Estimated by a model fitted to DFT

1. Cu(001)/LaGaO₃(010) (orthorhombic perovskite structure) stack: surrogate r2SCAN+rVV10 (remark: this method failed a lab check: a work of adhesion's change between two substrates) reversible work per unit area to separate the interface into two free surfaces 1.93 J/m²
2. P63/mmc Dy(0001) on R-3m HgIn(01-12): surrogate r2SCAN+rVV10 work per unit area to separate the interface into two free surfaces 2.21 J/m²